Properties predicted by machine learning for real and hypothetical materials (not simulated directly).

Calculations on dilute-limit Mn incorporation in bcc Co with ML-r²SCAN yield a heat of solution from its element of 0.0 eV. Calculations on dilute-limit Mo incorporation in bcc Cr with ML-r²SCAN yield a heat of solution from its element of 0.6 eV.